{"compound": "Ni4Zn3Ge", "space_group": "C2/m, No. 12", "method": "ML-r²SCAN", "estimated energy gap [eV]": 0.00}
{"compound": "C5H16Cl2O9P2Zn", "space_group": "P-1", "method": "ML-r2SCAN+rVV10", "shear elastic modulus [GPa]": 7.6}
{"compound": "La16Sb3C2", "space_group": "P4/mmm, No. 123", "system": "(100) slab", "method": "ML-r2SCAN+rVV10", "γ_surf [J m⁻²]": 0.85}
{"compound": "I4/mmm In(110)/Fm-3m Mg2Ge(110) interface", "method": "ML-r2SCAN+rVV10", "remark": "this method failed a lab check", "work per unit area to separate the interface into two free surfaces [J m⁻²]": 1.06}
{"compound": "Zn6Sc5N9", "space_group": "R-3m, No. 166", "method": "ML-r²SCAN", "shear elastic modulus [GPa]": 98}
{"compound": "Mg6As2PN", "space_group": "P-1, No. 2", "method": "ML-r2SCAN+rVV10", "formation energy per atom [eV per atom]": -0.82}
{"compound": "Ga0.25In0.75As/In0.6875Ga0.3125As0.5P0.5 heterojunction, (110) orientation, at the in-plane lattice constant of In0.3125Ga0.6875As", "method": "ML-HSE06 + SOC", "remark": "this method failed a lab check", "CBO (second layer − the first layer) [eV]": 0.23}
{"compound": "LaRuIrP2", "space_group": "I-4m2, No. 119", "system": "(112) slab", "method": "ML-r²SCAN", "work function φ [eV]": 3.94}